Learned estimates of DFT results for real and hypothetical materials (not simulated directly):

| Compound | Space group | Functional | Result |
|---|---|---|---|
| Ca₂Ag₃Sn | Pmm2 | ML-r²SCAN | α_s (opaque sample) 37.3 % |
| Li2Ga2Pb3Se2Br6 | P4/mmm | ML-r²SCAN+rVV10 | electron effective mass along c 1.40 m₀ |
| Rh₂TiSn | P4/mmm | ML-r²SCAN | localized surface plasmon resonance quality factor −ε_1/ε_2 at 633 nm 0.00 |
| Pt₇Be | Fm-3m | ML-r²SCAN | speed of longitudinal sound waves 4.26 km s⁻¹ |